Within ML-r2SCAN, Mg2CuPIr2PdPt2 (I4/mmm) is found to have a plasma energy of 4.61 eV.
Ag4NiPa (F-43m) was studied in ML-r2SCAN, where its plasma energy equals 3.05 eV.
CuPt6Fe (Fm-3m) was studied in ML-r2SCAN, where its plasma energy equals 5.65 eV.
Au5Bi20Ga3Sc2 (P21/c) was studied in ML-r2SCAN+rVV10, where its plasma energy equals 2.90 eV.
AlAg6MgLa2 (R-3m) was studied in ML-r2SCAN, where its plasma energy equals 3.59 eV.
Within ML-r2SCAN, Sr2YIrO6 (Fm-3m) is found to have a plasma energy of 1.94 eV.
Within ML-r2SCAN, Zn3GaSc3 (Imm2) is found to have a plasma energy of 3.72 eV.
Ag3Pt2Si3 (Immm) was studied in ML-r2SCAN, where its plasma energy equals 4.65 eV.
PdPt2 (I4/mmm) was studied in ML-r2SCAN+rVV10, from the Fermi surface, where its mean plasma energy ħω_p equals 7.49 eV.
Re12Al3Ti15Th2Y (P-1) was studied in ML-r2SCAN, where its plasma energy equals 1.95 eV.
Within ML-r2SCAN, FeGa6Au5 (Cmmm) is found to have a plasma energy of 5.13 eV.
Within ML-r2SCAN, Al3Pd2Ba (Cmcm) is found to have a plasma energy of 3.26 eV.
Within ML-r2SCAN, Sc2YAs3 (P-3m1) is found to have a plasma energy of 2.34 eV.
HfZr3C2S2 (P3m1) was studied in ML-r2SCAN, where its plasma energy equals 3.09 eV.
La6Sc2Li (C2/m) was studied in ML-r2SCAN, where its plasma energy equals 2.38 eV.
WZrGe (Pnma) was studied in ML-r2SCAN, where its plasma energy equals 3.23 eV.